Estimates for ideal, clean interfaces

ML-estimated r2SCAN+rVV10 predicts that Pm-3m ScPt3(100) on P6/mmm TiB2(10-11) has a work of separation of 4.2 J/m². ML-estimated r2SCAN+rVV10 gives an orthorhombic SrHfO3(101)/tetragonal AgIn5Se8(001) junction a work of separation of 0.7 J/m². ML-estimated r2SCAN+rVV10 predicts that an antiperovskite Ti3InN(100)/AlB2-type YSi2(11-20) junction has a work of separation of 2.9 J/m². ML-estimated r2SCAN+rVV10 gives the SrMoO4(001) (scheelite type)/Ca(111) interface (remark: this method failed a lab check: a work of adhesion's change between two substrates) a work of separation of 1.3 J/m².